Every entry in this file is a machine-learned estimate of what the listed functional would return, not a calculated or measured result. Some random noise has been added.

The ML-predicted HSE06 prediction for the association energy for neutral defects (positive if bound) of the copper-hydrogen pair (Cu_i–H_Se) in 2H-tungsten diselenide (P6_3/mmc, hexagonal) is 1.4 eV.
The pair binding energy (positive = bound) for neutral pair from neutral constituents that ML-predicted HSE06 assigns to Se incorporated on the N sublattice adjacent to Si incorporated on the B sublattice (SeN–SiB) in h-boron nitride (P6₃/mmc, hexagonal) is 2.4 eV.
What does ML-predicted HSE06 give for the binding energy of the complex (positive = bound) for neutral pair from neutral constituents of the ruthenium–cobalt complex (Ru_Al–Co_i) in B3 AlAs? 1.3 eV.
Evaluating the pairing energy (neutral pair from neutral constituents, energy released on pairing) for the Nb-Cu pair ($\mathrm{Nb_{Cu}}$–$\mathrm{Cu_{i}}$) in cuprite (Cu$_2$O) with ML-predicted HSE06 gives 0.8 eV.
The ML-predicted HSE06 prediction for the binding energy (positive if they attract) (between neutral defects) of the Se–H complex (Se_O–H_O) in alpha-quartz silicon dioxide (P3_221) is about 0.3 eV.
ML-predicted HSE06 pairing energy (neutral pair from neutral constituents, > 0 is attractive) for interstitial S adjacent to Na replacing Mo in 2H-molybdenum disulfide (P6₃/mmc, hexagonal): about 1.2 eV.
The ML-predicted HSE06 result for the E_bind (neutral defects, energy released on pairing) of a nickel–silicon defect pair (Ni(Mo)–Si(S)) in 2H-MoS₂ is 1.52 eV.
The E_b for neutral pair from neutral constituents (positive means attraction) that ML-predicted HSE06 assigns to a complex of antimony replacing oxygen and carbon at an interstitial site in cubic Sc₂O₃ (Ia-3) is 2.3 eV.
ML-predicted HSE06 predicts the binding energy (positive if they attract) (between neutral defects) for an arsenic monovacancy complexed with a phosphorus-for-aluminum substitution in zincblende AlAs (F-43m, No. 216) to be 2.5 eV.
In the case of the vacancy-nitrogen pair (V_Si–N_i) in zircon-type ZrSiO4, the E_bind for neutral defects (positive = bound) from ML-predicted HSE06 is 7.6 eV.
If ML-predicted HSE06 is used for Cl at an interstitial site paired with substitutional Pd on the Sc site in cubic Sc₂O₃, the resulting complex binding energy (energy released on pairing) for neutral pair from neutral constituents is about 1.6 eV.
The entry for interstitial Hf next to interstitial Na in C (Fd-3m) records the ML-predicted HSE06 E<sub>b</sub> for neutral pair from neutral constituents (positive if bound) as 4.7 eV.
Q: What is the ML-predicted HSE06 binding energy Eb for neutral defects (> 0 is attractive) for magnesium substituting for silicon neighboring germanium substituting for zirconium in zircon (ZrSiO4)? A: 0.5 eV.
Method: ML-predicted HSE06; property: binding energy of the complex (neutral defects, positive if bound); structure: an antimony–bromine defect pair (Sb_N–Br_N) in aluminum nitride (AlN); value: about -0.3 eV.
Evaluating the binding energy (positive if they attract) (between neutral defects) for Ru on Hf's site next to interstitial Nb in HfO2 (Pca21) with ML-predicted HSE06 gives about 7.8 eV.
For reference, the ML-predicted HSE06 pairwise binding energy for the Sr_Mo substitutional defect and the Ba_Mo substitutional defect side by side in ML MoSe2 (remark: all defects neutral) is 1.1 eV.
